Estimated by a model fitted to DFT

* monoclinic zirconia, Li interstitial defect neighboring Zr-site Mo: estimated HSE06 (remark: shallow levels aren't counted) transition level ε(2−/−) measured from the VBM 5.18 eV
* c-silicon, Na interstitial defect neighboring substitutional S: ML-HSE06 (remark: shallow levels aren't counted) transition level ε(0/+) measured from the VBM 1.04 eV